Surrogate-model predictions

Si-I, Ni in an interstitial position complexed with vanadium in an interstitial position | ML-predicted DFT-HSE06 | E_b for Niᵢ⁰ + vanadiumᵢ⁺ → (Niᵢ-vanadiumᵢ)⁺ (positive = bound): 0.33 eV
α-quartz SiO2 in P3221, Al on Si's site next to interstitial vanadium (V, which isn't a vacancy) | ML-estimated HSE | pairing energy for Fermi level in the middle of the gap (isolated defects minus complex): 2 eV
wurtzite GaN, K at an interstitial site next to the O-on-N substitution | surrogate HSE06 | pair binding energy at total charge +2: -0.48 eV
bixbyite In2O3, nearest-neighbour pair of S at a site normally held by O and the Br_O substitutional defect | estimated HSE06 | binding energy (Fermi level at the conduction band's bottom): 0.21 eV
m-ZrO2, Cl_O-Cu_i complex | estimated HSE06 | binding energy of the complex formed via Cl_O(+1) + Cu_i(+1) → Cl_O–Cu_i(+2): 0.2 eV
θ-Al2O3, C on O's site next to interstitial F | ML-estimated HSE06 | binding energy (Fermi level at the conduction band's bottom): -0.52 eV
monoclinic HfO2, Re on the Hf site next to an extra, interstitial O atom | ML-HSE06 | neutral binding energy: 2.64 eV
bixbyite Y2O3, one Mo atom in place of a host Y atom adjacent to the K interstitial | ML-predicted HSE06 | binding energy (positive if they attract) (Fermi level at mid-gap): 0.03 eV